Values estimated by a neural network for real and hypothetical materials (not calculations):

We ran ML-r2SCAN+rVV10 with HSE06 band edges on a Nb(110) contact to single-layer ZrS2 (remark: this method failed a lab check) and found that its electron barrier is 0.60 eV.
We ran ML-r2SCAN+rVV10 with HSE06 band edges on a Cu3Au(111) contact to single-layer MoS2 (remark: this method failed a lab check) and found that its electron barrier is 0.50 eV.
When a Ti2CCl2 contact to single-layer SnSe2 is calculated with ML-r2SCAN+rVV10 with HSE06 band edges (remark: this method failed a lab check), the electron barrier is 0.20 eV.
We ran ML-r2SCAN+rVV10 with HSE06 band edges on a NiSi2(111) contact to single-layer ZrNCl (remark: this method failed a lab check) and found that its electron barrier is 0.25 eV.
When a ZrSiSe contact to single-layer SnSe2 is calculated with ML-r2SCAN+rVV10 with HSE06 band edges (remark: this method failed a lab check), the electron barrier is 0.21 eV.
We ran ML-r2SCAN+rVV10 with HSE06 band edges on monolayer GeSe on CoSi2(111) (remark: this method failed a lab check) and found that its electron barrier is 1.16 eV.
When a ZrTe2 contact to single-layer HfS2 is calculated with ML-r2SCAN+rVV10 with HSE06 band edges (remark: this method failed a lab check), the electron barrier is 0.29 eV.
When a TiSe2 contact to single-layer MoS2 is calculated with ML-r2SCAN+rVV10 with HSE06 band edges (remark: this method failed a lab check), the electron barrier is 1.24 eV.
We ran ML-r2SCAN+rVV10 with HSE06 band edges on an Os(10-10) contact to single-layer HfS2 (remark: this method failed a lab check) and found that its electron barrier is 0.56 eV.
When monolayer BiOCl on Sn(100) is calculated with ML-r2SCAN+rVV10 with HSE06 band edges (remark: this method failed a lab check), the electron barrier is -0.23 eV.
When a RuO2(110) contact to single-layer SnSe2 is calculated with ML-r2SCAN+rVV10 with HSE06 band edges (remark: this method failed a lab check), the electron barrier is 0.43 eV.
When an As(01-12) contact to single-layer PdSe2 is calculated with ML-r2SCAN+rVV10 with HSE06 band edges (remark: this method failed a lab check), the electron barrier is 0.88 eV.
We ran ML-r2SCAN+rVV10 with HSE06 band edges on a PtTe2 contact to single-layer phosphorene (remark: this method failed a lab check) and found that its electron barrier is 0.53 eV.
We ran ML-r2SCAN+rVV10 with HSE06 band edges on monolayer MoSSe (S side down) on NbN(100) (remark: this method failed a lab check) and found that its electron barrier is 0.31 eV.
When a Ni(111) contact to single-layer SnS is calculated with ML-r2SCAN+rVV10 with HSE06 band edges (remark: this method failed a lab check), the electron barrier is 0.77 eV.
When monolayer GaSe on PtTe2 is calculated with ML-r2SCAN+rVV10 with HSE06 band edges (remark: this method failed a lab check), the electron barrier is 0.98 eV.
We ran ML-r2SCAN+rVV10 with HSE06 band edges on a Mg(0001) contact to single-layer Sb2Te3 (remark: this method failed a lab check) and found that its electron barrier is -0.42 eV.
When a PtTe contact to single-layer MoSSe (S side down) is calculated with ML-r2SCAN+rVV10 with HSE06 band edges (remark: this method failed a lab check), the electron barrier is 0.55 eV.
When a Co(0001) contact to single-layer SnSe2 is calculated with ML-r2SCAN+rVV10 with HSE06 band edges (remark: this method failed a lab check), the electron barrier is 0.12 eV.
When an Ag(111) contact to single-layer arsenene is calculated with ML-r2SCAN+rVV10 with HSE06 band edges (remark: this method failed a lab check), the electron barrier is 0.52 eV.
When a 1T-TaS2 contact to single-layer MoTe2 is calculated with ML-r2SCAN+rVV10 with HSE06 band edges (remark: this method failed a lab check), the electron barrier is 1.16 eV.
When monolayer BiOBr on TaC(100) is calculated with ML-r2SCAN+rVV10 with HSE06 band edges (remark: this method failed a lab check), the electron barrier is -0.59 eV.
We ran ML-r2SCAN+rVV10 with HSE06 band edges on a HfN(100) contact to single-layer GaS (remark: this method failed a lab check) and found that its electron barrier is 0.57 eV.
When an Os(10-10) contact to single-layer BiOCl is calculated with ML-r2SCAN+rVV10 with HSE06 band edges (remark: this method failed a lab check), the electron barrier is -0.22 eV.